Estimates for ideal, clean interfaces

Ta2C(01-11) grown on Os(0001)
functional: surrogate r2SCAN+rVV10
work of separation: 4.87 J/m²

TeO2(101) grown on Li2ZrF6(10-10)
functional: surrogate r2SCAN+rVV10
work of separation: 0.44 J/m²

Pt(111) grown on BaMgF4(010)
functional: surrogate r2SCAN+rVV10
remark: this method failed a lab check: work of separation
work of separation: 0.52 J/m²

ThOS(001) grown on In4Se3(010)
functional: surrogate r2SCAN+rVV10
work of separation: 0.43 J/m²